# Output of a DFT surrogate for known or invented materials

We ran ML-r2SCAN on Co1 In2 Pt9 [P4/mmm, #123] and found that its compression modulus is 228 GPa.

When the interface between YSn₃ and 4H-SiC(000-1) is calculated with ML-r2SCAN with HSE06 band edges (remark: this method failed a lab check), the n-SBH is 2.32 eV.

When platinum incorporated on the yttrium sublattice in yttrium nitride [P6₃mc, #186] (at the defect's most favorable μ limit) is calculated with ML-r2SCAN with HSE06 band edges (remark: further charges may be stable), the defect formation energy at mid-gap is 5.04 eV.

When GaTiSbO6 [P-421m] is calculated with ML-r2SCAN, the hole effective mass is 1.86 m_0.

When the a-Hf₂Ga₂O₇/InGaSb₂ interface is calculated with ML-r2SCAN with hybrid band edges (remark: a learned potential made the glass; this method failed a lab check), the conduction band discontinuity (barrier for electrons) is 2.15 eV.

We ran ML-r2SCAN+rVV10 with HSE06 band edges on R-3m RbSmS2(0001) on F-43m AgI(100) (remark: 4f levels left out) and found that its valence-band offset (RbSmS₂ minus AgI) is 1.40 eV.

When a-Ge₃₈As₂₇Te₁₅Se₂₀ (at.%) is calculated with ML-r2SCAN+rVV10 (remark: a learned potential made the glass), the tensile modulus is 31.7 GPa.

We ran ML-r2SCAN on Si and Al on each other's sites in Al2SiO5 [P-1] (charge: 0) and found that its site-exchange energy for two neighboring atoms is 2.19 eV.

We ran ML-HSE06 on Bi1 Rh1 S1(210) surface [P2₁3, #198] (from the bulk band edges) and found that its E_vac − E_VBM is 5.04 eV.

When Cr2 Hf1 Ti2(11-20) surface [R-3m, #166] is calculated with ML-r2SCAN, the energy of adsorption of CH₃ (r²SCAN meta-GGA) is -0.48 eV.

We ran ML-r2SCAN on TaNi2Ga on ZnO(0001) and found that its areal energy density of the interface is 0.04 J m⁻².

We ran ML-r2SCAN+U on La3In5Co3Ni2O21 [P21/c] and found that its E_f is -1.92 eV per atom.

We ran ML-r2SCAN on C1 N2 Re1 Zr2 [P1, #1] and found that its elastic shear modulus is 155 GPa.

We ran ML-r2SCAN+rVV10 on Ba2Cd2Bi3 [C2/m] and found that its compression modulus is 34.6 GPa.

When CuZnAl [P21/m] is calculated with ML-r2SCAN, the αV/3 at 300 K is 17.7 ×10⁻⁶ K⁻¹.

When PbSnO3/AgNbO3 on KNbO3(001) is calculated with an ML model of a dielectric-dependent hybrid+SOC (remark: this method failed a lab check), the valence-band offset (PbSnO₃ minus AgNbO₃) is -0.28 eV.

When K2C3O5N4 [P21/c] is calculated with ML-r2SCAN, the hole effective mass is 13.5 m_0.

We ran ML-r2SCAN+rVV10 with HSE06 band edges on rhodium incorporated on the scandium sublattice in Al1 Ca3 Sb4 Sc1 [P-43n, #218] (at the defect's most favorable μ limit) (remark: further charges may be stable) and found that its defect formation energy at mid-gap is 1.87 eV.

When Ba2YCu2TaO8 [P4/mmm] is calculated with ML-r2SCAN, the hole effective mass is 0.58 m_0.

When amorphous Hf75Ta19Zr6 oxide is calculated with ML-r2SCAN with HSE06's shift (remark: a learned potential made the glass; this method failed a lab check), the estimated Tauc gap is 4.99 eV.

When Cs2 Hf2 O6 Pb1 [I4/mmm, #139] (temperature: 300) is calculated with ML-r2SCAN, the mean κ_lat at 300 K with no phonon–isotope scattering (r2SCAN phonon BTE) is 2.79 W/(m·K).

When Ce1 Cl6 Na2(0001) surface [P-3m1, #164] (from the bulk band edges) is calculated with ML-HSE06, the E_vac − E_VBM is 9.03 eV.

We ran ML-r2SCAN+rVV10 on bilayer Hf₂PTe₂ (remark: this method failed a lab check) and found that its separation energy per unit area is 0.355 J m⁻².

We ran ML-r2SCAN on a-(SiO₂)₀.₈₆₆(CaO)₀.₁₀₃(P₂O₅)₀.₀₃₁ (remark: a learned potential made the glass) and found that its static dielectric constant is 4.68.

We ran ML-r2SCAN on RuSiAsP [Pnma] (at 300 K) and found that its κ_lat without phonon-isotope scattering is 29.1 W/(m·K).

We ran ML-r2SCAN+rVV10 on the (110) surface of FO2 [C2/m] (from the bulk band edges) and found that its E_vac − E_VBM is 8.35 eV.

When In1 Mg1 O4 Zn2 [I-42m, #121] is calculated with ML-r2SCAN, the estimated bandgap energy is 0.00 eV.

We ran ML-r2SCAN on F6 Mg2 Zn1 [P4₂/mnm, #136] and found that its ion-clamped dielectric constant is 2.08.

We ran ML-r2SCAN on As7 Cr1 Ir7 S11 Sb1(111) surface [C2/m, #12] and found that its E_vac − E_VBM is 5.09 eV.

We ran ML-r2SCAN+rVV10 with HSE06 band edges on an I4₁/amd tin(100) contact on R-3m Bi₂GeTe₄(0001) (remark: this method failed a lab check) and found that its n-SBH is -0.46 eV.

When a-(Al₂O₃)₀.₃₉₃(ZrO₂)₀.₃₅₇(PbO)₀.₂₁₄(Ta₂O₅)₀.₀₃₆ is calculated with ML-r2SCAN (remark: a learned potential made the glass), the static dielectric constant is 14.7.

When amorphous Sb32Ge8Se60 is calculated with ML-r2SCAN with HSE06's shift (remark: a learned potential made the glass; this method failed a lab check), the estimated Tauc gap is 1.44 eV.